{"formula": "Cu2Dy2O10PtRa3", "sg": "#12", "xc": "ML-r2SCAN and HSE06", "static relative permittivity": 15.0}
{"formula": "BaCa2Ni3O12Sr6", "sg": "#6", "xc": "ML-r2SCAN+U+rVV10, with HSE06's ε∞", "static relative permittivity": 15.6}
{"formula": "Cl13PRe2", "sg": "#11", "xc": "ML-r2SCAN+rVV10 and HSE06", "static relative permittivity": 4.62}
{"formula": "BLaSe3", "sg": "#14", "xc": "ML-DFT-r2SCAN", "static relative permittivity": 15.3}
{"formula": "Ba2OSe", "sg": "#129", "xc": "ML-r2SCAN and r2SCAN+rVV10", "static relative permittivity": 17.5}
{"formula": "lithium diarsenate", "sg": "#2", "xc": "ML-DFT-r2SCAN", "static relative permittivity": 5.77}
{"formula": "F6OSr2Ti", "sg": "#2", "xc": "ML-DFT-HSE06", "static relative permittivity": 10.6}
{"formula": "In(NH3)Cl3", "sg": "P-1", "xc": "ML-r2SCAN and r2SCAN+rVV10", "static relative permittivity": 5.66}